tetragonal Sr4Zn14Co3Bi15Rh2 (P4/mmm) was studied in ML-r2SCAN, where its reflectance at 650 nm equals 55.0 %.